According to ML-r2SCAN, Tl3Al4CsGe4O16 (#2) has an estimated band gap Eg of 4.14 eV.